amorphous Ge8Sb44Te48 by ML-r2SCAN+rVV10 (remark: a learned potential made the glass) => Young modulus 22.8 GPa
BaCaGa8Pd2 (P-3m1) by ML-r²SCAN => bare plasma frequency ωpl 4.58 eV
rhombohedral scandium(III) telluride (Sc2Te3) (R-3, no. 148) by ML-r²SCAN => static dielectric constant 23.3
monoclinic Tb4SiHgTe2 (P2/m, no. 10) by ML-r2SCAN+rVV10 => shear modulus μ 37.0 GPa
tetragonal GdMg2Sn (P4/mmm, no. 123) by ML-r²SCAN => ΔHf -0.44 eV/atom
amorphous Si0.41B0.4La0.12P0.07O1.775 by ML-r2SCAN with HSE06's shift (remark: a learned potential made the glass; this method failed a lab check) => predicted Tauc band gap 6.79 eV
Ba0.5Ca0.5Hf0.25Ti0.75O3/KTaO3, coherently strained to (001)-oriented PbSn0.5Ti0.5O3 by an ML model of a dielectric-dependent hybrid + spin-orbit coupling (remark: this method failed a lab check) => VBO (Ba0.5Ca0.5Hf0.25Ti0.75O3 relative to KTaO3) 0.11 eV
tetragonal H2RhIr9 (P4/mmm, no. 123) by ML-r²SCAN => ΔHf 0.09 eV/atom
trigonal ordered MoSe1.5S0.5 (P3m1, no. 156), S_{Mo} defect by ML-DD-RSH-CAM (remark: further charges may be stable) => (1−/0) acceptor level above the valence band 0.76 eV
trigonal Rh2AlGe2(0001) surface (P-3m1, no. 164) by an ML model of the study of adsorption in HSE06+D4 (starting from r2SCAN's structures) => E_ads of CO (HSE06+D4) -0.91 eV
amorphous P38Ni32La30 oxide by ML-r2SCAN+rVV10 (remark: a learned potential made the glass) => formation energy per atom -2.82 eV/atom
tetragonal In2GaAs3(0 0 1) surface (I-4m2, no. 119) by ML-r2SCAN+rVV10 => E_surf 0.89 J m⁻²
β-Ga1.75In0.25O3/β-In0.5Al1.5O3, coherently strained to (010)-oriented β-Al0.5Ga1.5O3 by an ML model of a dielectric-dependent hybrid + spin-orbit coupling (remark: this method failed a lab check) => CBO (β-Al1.5In0.5O3 relative to β-In0.25Ga1.75O3) 1.05 eV
paratellurite-structured TeO2(101) with an AgMg(110) overlayer by ML-r2SCAN+rVV10 (remark: this method failed a lab check) => W_sep 1.59 J m⁻²
amorphous La0.51Ti0.3Hf0.19O1.745 by ML-r2SCAN+rVV10 (remark: a learned potential made the glass) => Young modulus 98 GPa
NiTe2 contact to 1L GaSe by ML-r2SCAN+rVV10 => unrelaxed W_sep 0.26 J m⁻²